ML estimates for known or invented materials (not simulated directly):

With ML-r²SCAN+rVV10 with HSE06 band edges, we obtain for rhombohedral LaAlO₃(101̄4) on tetragonal Ga₂Te₅(101) a CBO (LaAlO₃ relative to Ga₂Te₅) of 1.00 eV.